Learned estimates of DFT results for known or invented materials:

Task: estimate the ML-r²SCAN with hybrid band edges result for amorphous Hf0.9Ga0.1O1.67N0.19 on monolayer MoTe2 (remark: a learned potential made the glass; this method failed a lab check).
Answer: electron barrier 1.61 eV

Task: estimate the ML-r²SCAN with hybrid band edges result for the a-Ta0.6Ti0.4O2.3/monolayer WSe2 insulator-semiconductor interface (remark: a learned potential made the glass; this method failed a lab check).
Answer: electron barrier -0.01 eV

Task: estimate the ML-r²SCAN with hybrid band edges result for the a-Ca2Sm2O5/4H-SiC insulator-semiconductor interface (remark: a learned potential made the glass; this method failed a lab check; 4f levels left out).
Answer: electron barrier -0.47 eV

Task: estimate the ML-r²SCAN with hybrid band edges result for the a-Hf0.9Y0.1O1.95/InGaAs2 insulator-semiconductor interface (remark: a learned potential made the glass; this method failed a lab check).
Answer: electron barrier 2.87 eV

Task: estimate the ML-r²SCAN with hybrid band edges result for the a-Ru0.8Lu0.2O1.9/GaN insulator-semiconductor interface (remark: a learned potential made the glass; this method failed a lab check).
Answer: electron barrier 0.38 eV

Q: What does ML-r²SCAN with hybrid band edges give for the a-La0.7Ba0.3O1.16N0.13/GaN insulator-semiconductor interface (remark: a learned potential made the glass; this method failed a lab check)?
A: The electron barrier is 0.81 eV.

Task: estimate the ML-r²SCAN with hybrid band edges result for the a-Zn0.6Sc0.4O1.2/Ge insulator-semiconductor interface (remark: a learned potential made the glass; this method failed a lab check).
Answer: electron barrier 1.35 eV

Task: estimate the ML-r²SCAN with hybrid band edges result for the a-TbYO3/4H-SiC insulator-semiconductor interface (remark: a learned potential made the glass; this method failed a lab check; 4f levels left out).
Answer: electron barrier -0.19 eV

Task: estimate the ML-r²SCAN with hybrid band edges result for amorphous Ba2Sc2O5 on GaSb (remark: a learned potential made the glass; this method failed a lab check).
Answer: electron barrier 2.00 eV

Q: What does ML-r²SCAN with hybrid band edges give for the a-Al0.5B0.5O0.33N0.78/InP insulator-semiconductor interface (remark: a learned potential made the glass; this method failed a lab check)?
A: The electron barrier is 2.88 eV.

Q: What does ML-r²SCAN with hybrid band edges give for the a-Y0.7Mg0.3O1.35/InSb insulator-semiconductor interface (remark: a learned potential made the glass; this method failed a lab check)?
A: The electron barrier is 3.02 eV.

Task: estimate the ML-r²SCAN with hybrid band edges result for the a-Nd0.6Zr0.4O1.7/4H-SiC insulator-semiconductor interface (remark: a learned potential made the glass; this method failed a lab check; 4f levels left out).
Answer: electron barrier 0.17 eV

Q: What does ML-r²SCAN with hybrid band edges give for the a-Ac0.7Pr0.3O1.5/4H-SiC insulator-semiconductor interface (remark: a learned potential made the glass; this method failed a lab check; 4f levels left out)?
A: The electron barrier is -0.20 eV.

Task: estimate the ML-r²SCAN with hybrid band edges result for the a-Nd0.7Si0.3O1.65/4H-SiC insulator-semiconductor interface (remark: a learned potential made the glass; this method failed a lab check; 4f levels left out).
Answer: electron barrier 1.04 eV

Q: What does ML-r²SCAN with hybrid band edges give for the a-Zr0.6Ta0.4O2.2/4H-SiC insulator-semiconductor interface (remark: a learned potential made the glass; this method failed a lab check)?
A: The electron barrier is 0.31 eV.

Task: estimate the ML-r²SCAN with hybrid band edges result for the a-Lu0.8Hf0.2O1.6/monolayer WS2 insulator-semiconductor interface (remark: a learned potential made the glass; this method failed a lab check).
Answer: electron barrier 2.77 eV

Q: What does ML-r²SCAN with hybrid band edges give for the a-Sc2O3/monolayer WS2 insulator-semiconductor interface (remark: a learned potential made the glass; this method failed a lab check)?
A: The electron barrier is 2.37 eV.

Q: What does ML-r²SCAN with hybrid band edges give for the a-Be0.9Ti0.1O1.1/InP insulator-semiconductor interface (remark: a learned potential made the glass; this method failed a lab check)?
A: The electron barrier is 2.74 eV.

Task: estimate the ML-r²SCAN with hybrid band edges result for the a-B0.6Be0.4O1.3/GaN insulator-semiconductor interface (remark: a learned potential made the glass; this method failed a lab check).
Answer: electron barrier 4.28 eV

Q: What does ML-r²SCAN with hybrid band edges give for the a-P0.9Hf0.1O2.1N0.23/monolayer MoSe2 insulator-semiconductor interface (remark: a learned potential made the glass; this method failed a lab check)?
A: The electron barrier is 2.50 eV.

Q: What does ML-r²SCAN with hybrid band edges give for amorphous Nb0.8Al0.2O2.3 on monolayer WSe2 (remark: a learned potential made the glass; this method failed a lab check)?
A: The electron barrier is -0.33 eV.

Task: estimate the ML-r²SCAN with hybrid band edges result for the a-Hf0.8Nb0.2O2.1/SiGe insulator-semiconductor interface (remark: a learned potential made the glass; this method failed a lab check).
Answer: electron barrier 1.32 eV

Q: What does ML-r²SCAN with hybrid band edges give for amorphous Hf1O1.22N0.52 on Si (remark: a learned potential made the glass; this method failed a lab check)?
A: The electron barrier is 1.00 eV.

Task: estimate the ML-r²SCAN with hybrid band edges, after melting in r²SCAN result for the a-Hf0.6Nb0.4O2.2/Si insulator-semiconductor interface (remark: this method failed a lab check).
Answer: electron barrier 0.57 eV